Estimates, from a fitted model

Columns: ML-estimated band gap [eV]; ML-estimated room-temperature thermal conductivity [W m⁻¹ K⁻¹]; ML-estimated melting temperature T_m [K]; ML-estimated Hill shear modulus [GPa]; ML-estimated formation enthalpy [eV/at.]
titanium yttrium oxide Ti₃Y₄O₁₂ (Aea2): 3.9 2.34 2129 89 -3.68
AlInCu2Te4: 1.4 2.97 1136 22.0 -0.40
chromium(III) arsenate (CrAsO₄): 3.2 8.7 1600 69 -1.83
calcium chromium lanthanum oxide CaCrLaO₄: 3.2 3.17 2400 85 -3.21
scandium cadmium gallium selenide Sc₂Cd₀.₉₂Ga₀.₀₈Se₄: 1.6 2.22 1607 21.7 -1.55
rubidium sodium aluminum oxide Rb₃Na₄Al₇O₁₄: 6.0 2.86 1712 43.9 -2.92
cesium dysprosium selenide CsDySe₂ (R3̄m): 3.0 1.63 1730 23.3 -1.98
La₄S₂.₂₂N₂O₀.₇₈: 2.2 1.94 1862 36.1 -2.39